The room-temperature ML-estimated lattice parameter of Cd0.02Mg0.98O [Fm-3m] comes to 0.418 nm.
The tabulated ML-estimated mean atomic volume of Cs2LiAlF6 is 16.13 Å³ per atom.
Fe0.18Cu0.82Al2O4, ML-estimated bandgap: 3.0 electron-volts (RT)
Exercise 4. Use the fact that the ML-estimated heat of formation of Pr2YZn3Sb2P3 is -0.97 eV/atom.
At room temperature the ML-estimated energy gap of Sr1.39La0.61FeSbO6 is approximately 2.07 electron volts.
-- ML-estimated band gap of Cs2CdGe3Te8 is 1.5 eV
ML-estimated room-temperature thermal conductivity of Ni4Fe6SO12 (I-43m) at 300 K: 0.0430 W/(cm K)
entry: InGaCoO4 | ML-estimated band gap energy | 3.0 eV